Li in Cu at 850 K
functional: ML-r2SCAN
intergranular segregation free energy: -0.23 eV

In0.0625Al0.4375Ga0.5P/Zn0.125Mg0.875Se on Zn0.375Cd0.625Se(001)
functional: ML-HSE06 + SOC
remark: this method failed a lab check
conduction band discontinuity ΔEc (positive if higher in Zn0.125Mg0.875Se): 0.45 eV

film of Cu3Au(111) on Sr-terminated SrZrO3(010) (orthorhombic perovskite structure)
functional: ML-r²SCAN+rVV10 with HSE06 band edges
n-type Schottky barrier: 2.26 eV

Zr5Si3/diamond(001) metal-semiconductor junction
functional: ML-r2SCAN
specific interface energy γi: 3.67 J/m²

SrSO4(110) [I41/a]
functional: ML-r2SCAN
γ_surf: 0.55 J/m²

NbNiRhPt [Pmmm]
functional: ML-r2SCAN
predicted band gap: 0.00 eV

MgNi2(BO3)2 [Pnnm]
functional: ML-r²SCAN0
electronic part of the relative permittivity (εel): 3.14

SrLa7Ti8BiSb7 [C2/m]
functional: ML-r2SCAN
electron-phonon resistivity at 300 K: 142 μΩ·cm

TiTeO [P3m1]
functional: ML-r²SCAN+rVV10
compression modulus: 49.1 GPa

CuInZrSe3 [Cmcm], Sn substitutional on In (Sn_In), at the chemical potential limit most favorable to the defect
functional: ML-r²SCAN with HSE06 band edges
remark: further charges may be stable
midgap formation energy: 0.32 eV

SbTi deposited on HfO2
functional: ML-r2SCAN
remark: a learned potential made the glass
rigid work of separation: 1.41 J/m²

BaAl2O4(0001) (P6322) on top of AlNbO4(001) (C2/m), coincidence cell 2
functional: ML-r²SCAN+rVV10 with HSE06 band edges
valence band discontinuity ΔEv (positive if higher in BaAl2O4): 0.39 eV